Surrogate-model predictions

| Crystal | Functional | Remark | Work of separation [J/m²] |
|---|---|---|---|
| FePd (101) [P4/mmm]/Nb$_3$B$_2$ (111) [P4/mbm] interface | estimated r²SCAN+rVV10 | - | 4.21 |
| VN (100) [Fm$\bar{3}$m]/NiB (111) [Cmcm] interface | estimated r²SCAN+rVV10 | - | 1.72 |
| Ti$_3$SiC$_2$ (0001) [P6$_3$/mmc]/ZnAl$_2$Se$_4$ (100) [I$\bar{4}$] interface | estimated r²SCAN+rVV10 | this method failed a lab check: work of separation | 2.25 |
| Ti$_2$GaC (0001) [P6$_3$/mmc]/ZrSe$_3$ (001) [P2$_1$/m] interface | estimated r²SCAN+rVV10 | this method failed a lab check: work of separation | 3.32 |
| Li (110) [Im$\bar{3}$m]/Rb$_2$S (110) [Fm$\bar{3}$m] interface | estimated r²SCAN+rVV10 | this method failed a lab check: work of separation | 0.49 |
| P-6m2 WC(10-11) on Pmmn Cu3Sn(001) | estimated r²SCAN+rVV10 | - | 2.88 |
| PtTe (0001) [R$\bar{3}$m]/ZrGe (001) [Pnma] interface | estimated r²SCAN+rVV10 | - | 1.4 |
| DyH$_2$ (110) [Fm$\bar{3}$m]/CuInTe$_2$ (110) [I$\bar{4}$2d] interface | estimated r²SCAN+rVV10 | this method failed a lab check: work of separation | 1.22 |
| LiF (100) [Fm$\bar{3}$m]/Si$_2$N$_2$O (110) [Cmc2$_1$] interface | estimated r²SCAN+rVV10 | - | 1.04 |
| P4/mbm Nb3Si2(110) on Fm-3m Pt(111) | estimated r²SCAN+rVV10 | - | 5.61 |
| ScPt$_3$ (111) [Pm$\bar{3}$m]/BaMoO$_3$ (100) [Pm$\bar{3}$m] interface | estimated r²SCAN+rVV10 | - | 2.29 |
| Re (0001) coating on Zr-terminated ZrB$_2$ (0001) (aluminium diboride type) | estimated r²SCAN+rVV10 | this method has passed no lab check, and failed one on pairs that react | 4.93 |
| HoS (100) [Fm$\bar{3}$m]/Ca$_3$SnO (110) [Pm$\bar{3}$m] interface | estimated r²SCAN+rVV10 | this method failed a lab check: work of separation | 0.77 |
| Pmmn Cu3Sn(021) on P63mc BeO(10-10) | estimated r²SCAN+rVV10 | this method failed a lab check: work of separation | 0.96 |
| SnO$_2$ (110) [P4$_2$/mnm]/Ca$_2$GeO$_4$ (101) [Pnma] interface | estimated r²SCAN+rVV10 | - | 1.37 |
| YSF (0001) [P6$_3$/mmc]/NaBr (100) [Fm$\bar{3}$m] interface | estimated r²SCAN+rVV10 | - | 0.48 |
| Y$_3$Ge$_4$ (001) [Cmcm]/Si$_3$N$_4$ (10$\bar{1}$0) [P6$_3$/m] interface | estimated r²SCAN+rVV10 | this method failed a lab check: work of separation | 2.34 |
| Pm-3m KMgF3(100) on I-4 ZnGa2Se4(001) | estimated r²SCAN+rVV10 | - | 0.53 |
| I41/amd Sn(100) on Pm-3m CsCl(110) | estimated r²SCAN+rVV10 | this method failed a lab check: work of separation | 0.26 |
| MoSi$_2$ (001) [I4/mmm]/ZnSnO$_3$ (11$\bar{2}$0) [R3c] interface | estimated r²SCAN+rVV10 | this method failed a lab check: work of separation | 2.76 |
| RuO$_2$ (110) [P4$_2$/mnm]/TiSe (10$\bar{1}$0) [P6$_3$/mmc] interface | estimated r²SCAN+rVV10 | - | 1.85 |
| P63mc Ru7B3(0001) on Fm-3m Ir(110) | estimated r²SCAN+rVV10 | - | 4.85 |
| MoB (001) [I4$_1$/amd]/Ir$_3$Ge$_7$ (100) [Im$\bar{3}$m] interface | estimated r²SCAN+rVV10 | - | 2.57 |
| TaN (100) [Fm$\bar{3}$m]/Mo$_3$Ga (100) [Pm$\bar{3}$n] interface | estimated r²SCAN+rVV10 | - | 3.42 |
| SrPd$_5$ (10$\bar{1}$0) [P6/mmm]/Cu$_3$Sn (001) [Pmmn] interface | estimated r²SCAN+rVV10 | - | 3.12 |
| Pm-3m SrTl(111) on I41/amd Sn(101) | estimated r²SCAN+rVV10 | - | 1.33 |
| P-6m2 TaN(10-10) on F-43m ScAuSn(100) | estimated r²SCAN+rVV10 | this method failed a lab check: work of separation | 1.41 |
| P63/mmc Be(10-11) on P63/mmc Tc(0001) | estimated r²SCAN+rVV10 | - | 4.53 |
| Nb (100) [Im$\bar{3}$m]/LuNbO$_4$ (110) [C2/c] interface | estimated r²SCAN+rVV10 | this method failed a lab check: work of separation | 1.7 |
| LaGa$_2$ (10$\bar{1}$1) [P6/mmm]/ScSi (010) [Cmcm] interface | estimated r²SCAN+rVV10 | - | 1.95 |
| Be (0001) coating on PbF$_2$ (111) (fluorite type) | estimated r²SCAN+rVV10 | this method failed a lab check: a work of adhesion's change between two substrates | 0.82 |
| BeO$_2$H$_2$ (011) [P2$_1$2$_1$2$_1$]/GaAs (111)B [F$\bar{4}$3m] interface | estimated r²SCAN+rVV10 | - | 0.35 |